ML estimates for possibly hypothetical materials (not simulated directly)

an ML model of the study of adsorption in HSE06 (starting from r²SCAN+rVV10's structures) gives the orthorhombic Mg2SbN3 (1 0 0) surface (Cmc21, orthorhombic) a ΔE_S* (HSE06) of -0.17 eV.
an ML model of the study of adsorption in HSE06 (starting from r²SCAN's structures) gives the tetragonal Al2GeTe (1 1 0) surface (I-42d, tetragonal) a ΔE_H* (HSE06) of -0.04 eV.
ML-RPBE predicts that the monoclinic SnCuO3 (0 1 0) surface (P21/c, monoclinic) has an adsorption energy of atomic chlorine at the GGA-RPBE level of 0.01 eV.
ML-r2SCAN meta-GGA predicts that the cubic Al (1 1 1) surface (Fm-3m, cubic) has a r²SCAN adsorption energy of OOH of 2.64 eV.
ML-RPBE predicts that the cubic Sc2MgSe4 (1 1 1) surface (Fd-3m, cubic) has a ΔE_ads(OH) at the RPBE level of -0.41 eV.
an ML model of the study of adsorption in HSE06+D4 (starting from r²SCAN's structures) gives the (010) surface of Y3BO3N2 (Pmmm) an E_ads of OH (HSE06+D4) of 0.32 eV.
ML-r2SCAN meta-GGA gives the (010) surface of Cs2Sc2ZrSe6 (C2/m) an E_ads(H) from r2SCAN of 1.02 eV.
ML-r2SCAN meta-GGA predicts that the trigonal Mo2BiO7 (0001) surface (P3m1, trigonal) has a r²SCAN adsorption energy of OOH of 3.99 eV.
ML-RPBE predicts that the orthorhombic Rh4RbAs2 (0 1 0) surface (Cmmm, orthorhombic) has an adsorption energy of atomic hydrogen at the GGA-RPBE level of 0.21 eV.
ML-RPBE gives the orthorhombic Mo2TaN4 (0 0 1) surface (Pmma, orthorhombic) an adsorption energy of atomic nitrogen at the GGA-RPBE level of 0.32 eV.
ML-RPBE predicts that the trigonal VP2O9 (0001) surface (P3m1, trigonal) has an adsorption energy of atomic oxygen at the GGA-RPBE level of 3.32 eV.
ML-RPBE gives the (211) surface of Sc3CdO (Pm-3m) an adsorption energy of atomic nitrogen at the GGA-RPBE level of -2.91 eV.
ML-r2SCAN meta-GGA gives the rhombohedral SmCsTe2 (10-14) surface (R-3m, rhombohedral) a r²SCAN adsorption energy of CO of -0.55 eV.
ML-r2SCAN meta-GGA gives the rhombohedral Cu3FeAlMgO8 (10-14) surface (R-3m, rhombohedral) a r²SCAN adsorption energy of H2O of -1.10 eV.
ML-RPBE gives the orthorhombic HfMgCuS4 (0 1 1) surface (Imma, orthorhombic) an adsorption energy of atomic nitrogen at the GGA-RPBE level of 1.33 eV.
ML-RPBE gives the (110) surface of V2WO6 (P42/mnm) an adsorption energy of atomic carbon at the GGA-RPBE level of 4.38 eV.
an ML model of the study of adsorption in HSE06+D4 (starting from r²SCAN's structures) gives the (001) surface of Li2SrAl4Si4 (I4/mmm) an E_ads of CO (HSE06+D4) of -0.56 eV.
ML-RPBE gives the tetragonal Ga2Pd9Nb (1 1 3) surface (P4/mmm, tetragonal) an adsorption energy of atomic hydrogen at the GGA-RPBE level of -0.48 eV.
an ML model of the study of adsorption in HSE06+D4 (starting from r²SCAN+rVV10's structures) predicts that the (112) surface of AcVNi2Ir2S8 (Imm2) has an E_ads of CO (HSE06+D4) of -2.00 eV.
ML-RPBE predicts that the (10-14) surface of Dy6TaGe3S7 (R-3m) has an adsorption energy of atomic hydrogen at the GGA-RPBE level of -0.25 eV.
ML-RPBE gives the rhombohedral TiFeN2 (11-20) surface (R3m, rhombohedral) an adsorption energy of atomic sulfur at the GGA-RPBE level of -1.27 eV.
ML-r2SCAN meta-GGA predicts that the hexagonal Hf3SiN2 (10-10) surface (P63/mmc, hexagonal) has a r²SCAN adsorption energy of CO of -1.58 eV.
ML-RPBE gives the monoclinic NiCuSe4 (1 0 0) surface (C2/m, monoclinic) an adsorption energy of atomic oxygen at the GGA-RPBE level of 1.93 eV.
ML-r2SCAN meta-GGA gives the (11-23) surface of Zr3N2 (R-3c) an E_ads(H) from r2SCAN of -1.34 eV.